Estimated by a model fitted to DFT

ML-hybrid DFT (HSE06) predicts that a nearest-neighbor $\mathrm{B_{Si}}$–$\mathrm{V_{Si}}$ pair in beta-Si$_{3}$N$_{4}$ (remark: shallow levels aren't counted) has a transition level above valence band (+1/0) of 0.4 eV.
ML-estimated hybrid DFT (HSE06) predicts that a nearest-neighbor $\mathrm{Ba_{Zr}}$–$\mathrm{Ti_{Zr}}$ pair in monoclinic ZrO$_{2}$ (P2$_{1}$/c) (remark: shallow levels aren't counted) has a transition level above valence band (-2/-3) of 4.38 eV.